Formula	Symmetry	Case	Functional	Remark	Result
InAs0.375P0.625/In0.5625Ga0.4375As0.5Sb0.5 on InP(001)	-	-	ML-HSE06 + SOC	this method failed a lab check	conduction band lineup (In$_{0.5625}$Ga$_{0.4375}$As$_{0.5}$Sb$_{0.5}$ measured from InAs$_{0.375}$P$_{0.625}$) 0.1 eV
TlPaO$_{3}$	Pm-3m, no. 221	-	ML-r2SCAN	without LO-TO splitting	ω$_{max}$(Γ) 417 1/cm
amorphous La$_{0.55}$Si$_{0.38}$Ge$_{0.07}$O$_{1.72}$	-	-	ML-r²SCAN+rVV10	a learned potential made the glass	energy of formation from the elements -3.4 eV per atom
TaNb4Ir5	P4/mmm	(111) surface	ML-r2SCAN	-	work function Φ 4.4 eV
Pt$_{5}$Ga$_{3}$/O-terminated diamond (111) stack	-	-	ML-r²SCAN with HSE06 band edges	this method failed a lab check	Schottky barrier to the conduction band 3.9 eV
amorphous Ti$_{0.47}$Si$_{0.38}$Y$_{0.15}$	-	-	ML-r2SCAN	a learned potential made the glass	energy of formation from the elements -0.5 eV per atom
film of hexagonal BN (0001) on Si (100)	-	-	ML-r²SCAN+rVV10 with HSE06 band edges	-	valence band lineup (BN measured from Si) -1.9 eV
SrBi$_{2}$As$_{2}$	R-3m, no. 166	-	ML-HSE06	-	predicted bandgap energy 0.0 eV
Mn impurity in Ag at T = 900 K	-	-	ML-r2SCAN	-	grain-boundary segregation free energy ΔG$_{seg}$ 0.0 eV
Na$_{5}$TlS$_{4}$	P2$_{1}$/m, no. 11	interstitial Co atom	an ML model of the study of a defect (r²SCAN+rVV10, against HSE06's band edges)	further charges may be stable	defect formation energy for a midgap Fermi level, minimized over the allowed atomic chemical potentials 1.1 eV
CaPb$_{3}$/Si (110) stack	-	-	ML-r2SCAN	-	interfacial energy per unit area (γ$_{int}$) 0.7 J/m2
La$_{3}$CeZr$_{3}$O$_{12}$	Ccc2, no. 37	-	ML-r2SCAN	-	bulk elastic modulus 147 GPa
amorphous Bi$_{0.72}$Al$_{0.28}$O$_{x}$	-	-	ML-r2SCAN	a learned potential made the glass	ε$_{s}$ 21
MoN/GaAs (110) stack	-	-	ML-r2SCAN	-	interfacial energy per unit area (γ$_{int}$) -1.9 J/m2
PdSb/Ga$_{2}$AsSb (001) stack	-	-	ML-r2SCAN	-	interfacial energy per unit area (γ$_{int}$) 0.6 J/m2
amorphous In$_{0.71}$Si$_{0.29}$O$_{1.65}$	-	-	ML-r²SCAN+rVV10	a learned potential made the glass	dens. 5.6 g/cm³